Machine-learning estimates, not calculations

Crystal  Space group  Case  Method  Result
monoclinic hafnium oxide  -  Al<sub>Hf</sub>-Re<sub>Hf</sub> complex  ML-predicted HSE06 hybrid DFT  binding energy E<sub>b</sub> (isolated defects minus complex) for Al<sub>Hf</sub>′ + Re<sub>Hf</sub><sup>•••</sup> -> (Al<sub>Hf</sub>-Re<sub>Hf</sub>)<sup>••</sup> 1.04 eV
aluminum nitride (AlN)  -  La<sub>Al</sub>-Y<sub>Al</sub> complex  ML-predicted HSE06 hybrid DFT  binding energy E<sub>b</sub> (isolated defects minus complex) for neutral pair from neutral constituents -0.04 eV
silicon (Si)  -  Pd<sub>Si</sub>-Te<sub>Si</sub> complex  ML-predicted HSE06 hybrid DFT  binding energy E<sub>b</sub> (isolated defects minus complex) for E<sub>F</sub> at the VBM 0.44 eV
ordered Hf<sub>0.5</sub>Zr<sub>0.5</sub>O<sub>2</sub>  #7  Na<sub>Zr</sub>-Cu<sub>i</sub> complex, compositionally ordered alloy  ML-predicted HSE06 hybrid DFT  binding energy E<sub>b</sub> (isolated defects minus complex) for neutral pair from neutral constituents 6.33 eV